- MgS/In0.25Al0.6875Ga0.0625As on Al0.5Ga0.5As(001): ML-HSE06 + spin-orbit coupling (remark: this method failed a lab check) valence band lineup (first layer measured from the second layer) -2.35 eV